Q: What does ML-r2SCAN give for the (101) surface plane of Zr$_{2}$Ti$_{3}$ (Fdd2, #43)?
A: The hydrogen adsorption energy calculated with the r²SCAN functional is -1.3 eV.

Q: What does ML-r2SCAN give for the CuCr/a-HfO$_{2}$ interface (remark: a learned potential made the glass; this method failed a lab check)?
A: The effective work function is 3.9 eV.

Task: estimate the ML-r²SCAN with HSE06 band edges result for a substitutional yttrium impurity at the strontium site in SrTiO$_{3}$ (R3c, #161) (remark: further charges may be stable).
Answer: (+1/0) defect level above the top of the valence band 3.7 eV

Q: What does ML-r²SCAN and r²SCAN+rVV10 give for K3LiScGa2AgTe7 (Pmma)?
A: The ε$_{∞}$ is 6.8.

Q: What does ML-r2SCAN give for Sc$_{2}$Ti$_{2}$Mn$_{13}$ (P-3m1, #164)?
A: The Drude plasma energy ħΩ_p is 1.3 eV.

Q: What does ML-HSE06 with spin–orbit coupling give for the junction between In$_{0.125}$Al$_{0.125}$Ga$_{0.75}$As$_{0.375}$Sb$_{0.625}$ and Al$_{0.0625}$Ga$_{0.9375}$As$_{0.75}$Sb$_{0.25}$, (001) orientation, at the in-plane lattice constant of GaSb (remark: this method failed a lab check)?
A: The valence band offset of In$_{0.125}$Al$_{0.125}$Ga$_{0.75}$As$_{0.375}$Sb$_{0.625}$ with respect to Al$_{0.0625}$Ga$_{0.9375}$As$_{0.75}$Sb$_{0.25}$ is 0.0 eV.

Q: What does ML-LDA give for the (211) surface of TiGa (Pm-3m)?
A: The γ$_{surf}$ is 1.8 J m-2.

Task: estimate the ML-HSE06 with spin–orbit coupling result for the junction between GaP$_{0.1875}$As$_{0.8125}$ and Ga$_{0.9375}$Al$_{0.0625}$As, (001) orientation, at the in-plane lattice constant of GaAs$_{0.125}$P$_{0.875}$ (remark: this method failed a lab check).
Answer: valence band offset of GaAs$_{0.8125}$P$_{0.1875}$ with respect to Al$_{0.0625}$Ga$_{0.9375}$As -0.1 eV

Task: estimate the ML-r²SCAN with HSE06 band edges result for the Ga$_{2}$AsP(110)/LaGa$_{2}$ interface (remark: this method failed a lab check).
Answer: Schottky barrier height for electrons 1.0 eV

Q: What does ML-HSE06 give for Lu$_{2}$GeO$_{5}$ (Pnma, #62)?
A: The ε$_{∞}$ is 3.6.

Q: What does ML-r2SCAN give for the Fe_Ti–Ti_Fe double antisite in Ti$_{9}$In$_{2}$Fe$_{2}$Se$_{8}$ (Pnma, #62) (charge: 0)?
A: The formation energy of a pair of neighbouring anti-site defects is 1.5 eV.

Q: What does ML-r²SCAN+rVV10 give for Hf(0001) on PbF2(111) (fluorite structure) (remark: this method failed a lab check)?
A: The ideal work of separation (W$_{sep}$) is 2.3 J m-2.

Task: estimate the ML-r²SCAN+rVV10 with HSE06 band edges result for Fm-3m CaO(100) contacted by P6$_{3}$/mmc Hf(10-10) (remark: this method failed a lab check).
Answer: Schottky barrier height for electrons 0.8 eV

Task: estimate the ML model of a dielectric-dependent hybrid with spin–orbit coupling result for the junction between KNbO$_{3}$ and PbSn$_{0.5}$Hf$_{0.5}$O$_{3}$, (001) orientation, at the in-plane lattice constant of LaAlO$_{3}$ (remark: this method failed a lab check).
Answer: conduction band offset of PbHf$_{0.5}$Sn$_{0.5}$O$_{3}$ with respect to KNbO$_{3}$ 1.0 eV

Q: What does ML-r²SCAN+rVV10 give for the (10-1) surface plane of Ba$_{3}$Ca$_{2}$Sb$_{4}$ (C2/m, #12)?
A: The γ$_{surf}$ is 0.6 J m-2.

Task: estimate the ML-r²SCAN with HSE06's shift result for non-crystalline Si-Ti-O-N (cation ratio Si:Ti = 76:24, N/(N+O) = 0.56) (remark: a learned potential made the glass; this method failed a lab check).
Answer: predicted band gap energy by the Tauc method 3.4 eV